Surrogate-model predictions

Interstitial Cl next to interstitial Ni in diamond cubic Si (Fd-3m) was studied in ML-HSE06 hybrid DFT, where its Eb (Cl_i^{0} + Ni_i^{0} ⇌ (Cl_i–Ni_i)^{0}, positive = bound) equals 0.32 eV. Within surrogate HSE06 hybrid DFT, the Zr–Ni complex (Zr_Hf–Ni_i) in ferroelectric orthorhombic hafnia is found to have an Eb (Zr_Hf^{0} + Ni_i^{+1} ⇌ (Zr_Hf–Ni_i)^{+1}, positive = bound) of 0.04 eV. O on P's site next to Y on In's site in zinc-blende InP (F-43m) was studied in ML-estimated HSE06 hybrid DFT, where its Eb (neutral pair from neutral constituents, positive = bound) equals 0.63 eV. Within ML-estimated r2SCAN meta-GGA, H interstitial migration in titanium dioxide (TiO2) (No. 141) (anatase, q = -1) is found to have a migration barrier of 0.63 eV. Cd interstitial migration in disilicon dinitride oxide (Si2N2O) (No. 36) (orthorhombic, q = +2) was studied in ML-predicted r2SCAN meta-GGA, where its migration barrier equals 0.73 eV. The Be–Pt complex (BeSi–PtC) in 4H-silicon carbide (No. 186) was studied in ML-predicted HSE06 hybrid DFT, where its Eb (Be_Si^{-2} + Pt_C^{0} ⇌ (Be_Si–Pt_C)^{-2}, positive = bound) equals 1.58 eV. Within estimated HSE06 hybrid DFT, migration of the S_O–V_O pair in YAG (Y3Al5O12) (No. 230) (garnet, q = +2) is found to have a migration barrier of 1.88 eV. The Na–Li complex (Na_Al–Li_i) in α-aluminum oxide (No. 167) was studied in ML-predicted HSE06 hybrid DFT, where its Eb (neutral pair from neutral constituents, positive = bound) equals 7.78 eV.